A fitted model's guesses for real and hypothetical materials (not simulated directly)

C8H18N2O in P-1, no. 2 | ML-r2SCAN+rVV10 | predicted gap slope with log volume -1.06 eV
P9H8NO2F in P21, no. 4 | ML-r2SCAN+rVV10 | predicted gap slope with log volume 1.28 eV
ScInBr2O2 in P21/c | ML-r²SCAN | predicted gap slope with log volume -1.28 eV
Cu2InAlO3S in P1, no. 1 | ML-r²SCAN | predicted gap slope with log volume -4.08 eV
AgScO(SO4) in C2/c | ML-r²SCAN | predicted gap slope with log volume 0.18 eV
TaV3CrO11F in C2/c, no. 15 | ML-r2SCAN+U | predicted gap slope with log volume 1.50 eV
ZnInSbSe in R3m, no. 160 | ML-r2SCAN+rVV10 | predicted gap slope with log volume -1.03 eV
lutetium nickel aluminum oxide Lu3NiAlO7 in Cmmm, no. 65 | ML-r²SCAN | predicted gap slope with log volume 1.47 eV
potassium iron oxide K3FeO in Pm-3m, no. 221 | ML-r2SCAN+rVV10 | predicted gap slope with log volume -0.55 eV
magnesium calcium niobium oxide Mg3CaNb2O9 in P2, no. 3 | ML-r²SCAN | predicted gap slope with log volume -1.01 eV
BaSrCa2Mo4O16 in I-4m2, no. 119 | ML-r²SCAN | predicted gap slope with log volume 0.28 eV
C12H8CuAs5S2 in P-1, no. 2 | ML-r2SCAN+rVV10 | predicted gap slope with log volume 0.42 eV
scandium titanium tantalum oxide ScTiTaO6 in P-31c, no. 163 | ML-r²SCAN | predicted gap slope with log volume -2.42 eV
Sm2O3 in R-3c | ML-r²SCAN (remark: 4f levels left out) | predicted gap slope with log volume -2.61 eV